# Machine-learning estimates for possibly hypothetical materials

Compound  Functional  Interface distance d$_{int}$ [angstrom]
Al(111)/WB(112) interface  ML-r2SCAN+rVV10  1.84